Surrogate-model predictions

Compound	Method	Remark	Work of interfacial separation [J/m2]
I41/amd Mo2N(001) on Fm-3m CaSe(100)	estimated r2SCAN+rVV10	this method failed a lab check: work of separation	1.2
film of BaS3(001) on Y2Ti2O7(100)	estimated r2SCAN+rVV10	-	0.9